Machine-learning estimates, not calculations

We ran ML-estimated r2SCAN+rVV10 on I4/mcm W5Si3(110) on Pnma BaBr2(101) (remark: this method failed a lab check: work of separation) and found that its work of separation W_sep is 0.77 J m-2.

We ran ML-estimated r2SCAN+rVV10 on P-6m2 MoC(10-10) on Cmcm CaPtO3(011) (remark: this method failed a lab check: work of separation) and found that its work of separation W_sep is 2.63 J m-2.

We ran ML-estimated r2SCAN+rVV10 on a Ti2O (01-11)/MnPS3 (001) junction (remark: this method failed a lab check: work of separation) and found that its work of separation W_sep is 1.91 J m-2.

We ran ML-estimated r2SCAN+rVV10 on a Ti2Se (100)/Ti3InN (110) junction and found that its work of separation W_sep is 3.27 J m-2.

We ran ML-estimated r2SCAN+rVV10 on a HfSi2 (001)/MoP (10-11) junction and found that its work of separation W_sep is 3.33 J m-2.

We ran ML-estimated r2SCAN+rVV10 on Fd-3m ZrMo2(111) on P6/mmm ThNi2(10-11) and found that its work of separation W_sep is 4.11 J m-2.

We ran ML-estimated r2SCAN+rVV10 on a Ga2AsP (100) [zincblende (110)]/Cu2CdGeSe4 (001) junction and found that its work of separation W_sep is 0.55 J m-2.

We ran ML-estimated r2SCAN+rVV10 on a TiTc (110)/body-centered cubic W (110) junction and found that its work of separation W_sep is 6.81 J m-2.

When P4/mmm TiAl(110) on P-6m2 WC(10-10) is calculated with ML-estimated r2SCAN+rVV10, the work of separation W_sep is 5.1 J m-2.

When I4/mcm V5Si3(100) on P63/mmc Tc(10-10) is calculated with ML-estimated r2SCAN+rVV10, the work of separation W_sep is 5.19 J m-2.

We ran ML-estimated r2SCAN+rVV10 on a RuAl (110)/V2O5 (001) stack (remark: this method failed a lab check: a work of adhesion's change between two substrates) and found that its work of separation W_sep is 1.37 J m-2.

We ran ML-estimated r2SCAN+rVV10 on an YPd3 (110)/cubic ZrO2 (110) junction (remark: this method failed a lab check: work of separation) and found that its work of separation W_sep is 1.6 J m-2.

We ran ML-estimated r2SCAN+rVV10 on P63/mmc Nb2GaC(0001) on P63mc BeO(0001)B (remark: this method failed a lab check: work of separation) and found that its work of separation W_sep is 2.25 J m-2.

When a TaO2 (110)/RbErS2 (0001) junction is calculated with ML-estimated r2SCAN+rVV10 (remark: this method failed a lab check: work of separation), the work of separation W_sep is 0.3 J m-2.

When a Cu2S (100)/Bi2In4S9 (001) junction is calculated with ML-estimated r2SCAN+rVV10, the work of separation W_sep is 0.72 J m-2.

We ran ML-estimated r2SCAN+rVV10 on P-4m2 HgCdTe2(001) [zincblende (100)] on P-3m1 Pr2O3(0001) and found that its work of separation W_sep is 0.53 J m-2.